Within ML-r2SCAN, the ZnC2O4(100) surface [P-1, #2] (from the bulk band edges) is found to have an ionization potential of 7.75 eV.
Within ML-r2SCAN+rVV10, the C18H32CoN2O8P2(111) surface [P-1, #2] (from the bulk band edges) is found to have an ionization potential of 4.80 eV.
The (101) surface of SiO2 [P42/nmc] (from the bulk band edges) was studied in ML-r2SCAN, where its ionization potential equals 9.02 eV.
the Tl5BiTe4(11-1) surface [C2/m, #12] (from the bulk band edges) was studied in ML-HSE06, where its ionization potential equals 4.34 eV.
Within ML-HSE06, the MgZnSeO(-112) surface [P1, #1] (from the bulk band edges) is found to have an ionization potential of 6.36 eV.
the inverse perovskite Ba3GeO(101) surface [Pnma, #62] (from the bulk band edges) was studied in ML-r2SCAN+rVV10, where its ionization potential equals 2.14 eV.
The (100) surface of Zn8Ti7TcN16 [P1] (from the bulk band edges) was studied in ML-r2SCAN, where its ionization potential equals 4.01 eV.
the FeTe2(221) surface [Pa-3, #205] (from the bulk band edges) was studied in ML-HSE06, where its ionization potential equals 5.49 eV.
the ordered Mg0.8Zn0.2O(310) surface [I4/m, #87] (from the bulk band edges) was studied in ML-HSE06, where its ionization potential equals 5.73 eV.
Within ML-HSE06, the Cu2GeO4(101) surface [C2/m, #12] (from the bulk band edges) is found to have an ionization potential of 7.39 eV.
Within ML-HSE06, the (001) surface of CsSm2CuS4 [Cmcm] (from the bulk band edges) (remark: 4f levels left out) is found to have an ionization potential of 4.96 eV.
the RbK2Ag3Bi2(10-14) surface [R-3m, #166] (from the bulk band edges) was studied in ML-HSE06, where its ionization potential equals 3.43 eV.